Machine-learning estimates for possibly hypothetical materials (not simulated directly)

Ag3NSeO3 (R3c), C substituting for N; ML-r2SCAN with HSE06 band edges (remark: further charges may be stable); trap level E_t − E_v (0/-): 1.3 eV
SiAs2 (Pbam), O on As's site; ML-HSE06 (remark: further charges may be stable); trap level E_t − E_v (0/-): 1.0 eV
ZnTaO3F (P-1), Cl substituting for O; ML-r2SCAN with HSE06 band edges (remark: further charges may be stable); trap level E_t − E_v (0/-): 5.3 eV
Rb3PdH5 (P4/mbm), Ca substituting for Rb; ML-DD-RSH-CAM (remark: further charges may be stable); trap level E_t − E_v (0/-): 4.9 eV
tin dioxide (Pbcn), N substituting for O; ML-r2SCAN with HSE06 band edges (remark: further charges may be stable); trap level E_t − E_v (0/-): 2.8 eV
perovskite calcium stannate, Ti substituting for Sn; ML-r2SCAN with HSE06 band edges (remark: further charges may be stable); trap level E_t − E_v (0/-): 4.3 eV
AgSbTeS6 (P-31c), Sb monovacancy; ML-DD-RSH-CAM (remark: further charges may be stable); trap level E_t − E_v (0/-): 0.7 eV
MgY2ZrO6 (R3), N substituting for O; ML-HSE06 (remark: further charges may be stable); trap level E_t − E_v (0/-): 2.3 eV